Machine-learning estimates for possibly hypothetical materials (not calculations)

According to ML-DFT (r2SCAN), the (112) surface of La6Zr12In5Pt (P4/mmm) has a surface energy of 1.25 J/m2.

At the ML-DFT (r2SCAN) level, the Hf5Pd(101) surface (C2/m) shows a surface energy of 1.83 J/m2.